Machine-learning estimates, not calculations

Crystal	Symmetry	Case	Theory	Migration barrier [eV]
gallium(III) phosphide	-	interstitial Sn (Sn(i)) diffusion, q = +2	ML-estimated hybrid DFT (HSE06)	1.42
ordered Hf0.5Zr0.5O2	Pc, no. 7	interstitial Cr (Cr(i)) diffusion, ordered ferroelectric, q = +3	estimated DFT (r2SCAN)	2.65
C	Fd-3m	Ag migration by the vacancy mechanism, diamond-cubic, on C's site, paired with a vacancy of C, charge -1	estimated DFT (r2SCAN)	9.66
stannic oxide	P4_2/mnm, no. 136	interstitial C (C(i)) diffusion, rutile, q = -2	ML-DFT (r2SCAN)	1.53